Estimated by a model fitted to DFT

Compound	System	Theory	Binding energy (Fermi level at the valence band's top) [eV]
wurtzite GaN	Be interstitial beside Y in place of one Ga atom	surrogate HSE06	0.37